Estimates from a network trained on simulations for real and hypothetical materials.

Within ML-DFT-r2SCAN, rhombohedral TmSc2Fe3Co2Si7 [R3m] (remark: 4f levels left out) is found to have an estimated band-gap energy of 0.0 eV.